ML-r²SCAN+rVV10 gives Ag2Sn2TeSe3 (space group C2) a Debye temperature from the mean phonon frequency of 209 K.
ML-r²SCAN+rVV10 predicts that HfCs8Sb4 (space group Fd-3m) has a Debye temperature from the mean phonon frequency of 130 K.
ML-DFT-r2SCAN predicts that Mo3Ca3Sb4 (space group I-43d) has a Debye temperature from the mean phonon frequency of 283 K.
ML-DFT-r2SCAN gives AlRbO2 (space group R-3m) a Debye temperature from the mean phonon frequency of 684 K.
ML-r²SCAN+rVV10 gives Ti2TeS3 (space group P3m1) a Debye temperature from the mean phonon frequency of 405 K.
ML-DFT-r2SCAN predicts that SnZnFe2SeS3 (space group P1) has a Debye temperature from the mean phonon frequency of 348 K.
ML-DFT-r2SCAN gives Sr2O2F2 (space group C2/m) a Debye temperature from the mean phonon frequency of 482 K.
ML-DFT-r2SCAN predicts that Sm6BrNO10 (space group R-3c) has a Debye temperature from the mean phonon frequency of 585 K.